Estimates, from a fitted model

# ML-estimated shear modulus [GPa]; ML-estimated highest phonon frequency [cm⁻¹]; ML-estimated volume per atom [Å³/atom]
CdSb$_2$ (P4$_3$2$_1$2, no. 96) | 16 184 31.4
Cd2Si | 33 208 21.9